compound	symmetry	case	method	remark	result
Dy5Y15Te8Au8	C2/m, monoclinic	-	ML-r²SCAN	-	electron-phonon resistivity at 300 K 133 μΩ cm
La4Al2O9	P2_1/c, monoclinic	arsenic-on-oxygen substitution (As_O), at the allowed chemical potentials that minimize its formation energy	ML-r²SCAN with HSE06 band edges	further charges may be stable	defect formation energy at mid-gap 2.57 eV
hexagonal lanthanum(0001)/Nb2Se(001)	-	-	ML-r²SCAN+rVV10	this method failed a lab check	ideal work of separation 1.91 J m⁻²
bilayer V2S3	-	-	ML-r²SCAN+rVV10	this method failed a lab check	W_sep 0.356 J m⁻²
amorphous Ge37Sb18Te21Se24	-	-	ML-r²SCAN+D3	a learned potential made the glass	per-atom formation energy -0.01 eV/atom
amorphous Sb10Ga7Se67Te16	-	-	an ML model of a learned potential	-	volumetric mass density 4.84 g/cc
KHgF3(100)/Ag2BaS2(0001) heterointerface	-	-	ML-r²SCAN+rVV10 with HSE06 band edges	-	valence band lineup (KHgF3 measured from Ag2BaS2) -0.71 eV
Zr (zirconium)	P6_3/mmc, hexagonal	isolated Ag solute atom	ML-r²SCAN	-	heat of solution ΔH_sol from the pure element 0.29 eV
Ag on GaN(000-1)	-	-	ML-r²SCAN	-	interface energy per unit area 1.67 J m⁻²
a-Ti0.48Nb0.28W0.24O2.38	-	-	ML-r²SCAN	a learned potential made the glass	εs 21.5
ZrNb3O4	Pm-3m, cubic	(100) surface	ML-r²SCAN	-	γ_surf 1.32 J m⁻²
LaCeN	P1, triclinic	-	ML-r²SCAN+rVV10	-	estimated electronic band gap 0.00 eV
Ba2CuWO6	C2, monoclinic	-	ML-r²SCAN+U	-	static dielectric constant κ 23.5
CsSrTaS4	P2_1/m, monoclinic	-	ML-r²SCAN	-	electronic contribution to the dielectric constant from r2SCAN 3.93
ZnIn2O4	Pnma	-	ML-r²SCAN	-	Tr(κL)/3 of the isotopically pure material at room temperature (BTE, r2SCAN functional) 6.0 W/m·K
amorphous As62Mg38 oxynitride with 37% N	-	-	an ML model of a learned potential	-	volumetric mass density 3.81 g/cc
amorphous Sn64Hf21Zn15 oxide	-	-	ML-r²SCAN	a learned potential made the glass	εs 15.5
a-Zr0.54Si0.46O2	-	-	ML-r²SCAN with HSE06's shift	a learned potential made the glass; this method failed a lab check	estimated Tauc gap energy ET 5.49 eV
melilite-type Ca2MgGe2O7	-	(101) surface	ML-r²SCAN	-	IP 6.04 eV
C13H16N2O2	Cc, monoclinic	-	ML-r²SCAN+rVV10	-	hole eff. mass 11.2 m0
Ag3Ni deposited on a-Al2O3	-	-	ML-r²SCAN	a learned potential made the glass	ideal work of separation with unrelaxed surfaces 0.63 J m⁻²
B33Rh8Ta59 metallic glass	-	-	ML-r²SCAN	a learned potential made the glass	volumetric mass density 14.23 g/cc
Ca6ON2F3	C2/m, monoclinic	(10-1) surface	ML-r²SCAN	-	γ_surf 0.46 J m⁻²
a-Sb41Se53Te6	-	-	ML-r²SCAN	a learned potential made the glass	εs 31.5